ML-r²SCAN+D4 predicts that As2Ge3Se3 [P-1] has a predicted band gap of 0.84 eV.

ML-r²SCAN+U gives AsO4Sb [Cmmm] a predicted band gap of 0.10 eV.

ML-r²SCAN predicts that H7SrTa [P21] has a predicted band gap of 1.32 eV.

ML-r²SCAN predicts that Be2FeMg2Ni3Rh3Zr [I4mm] has a predicted band gap of 0.00 eV.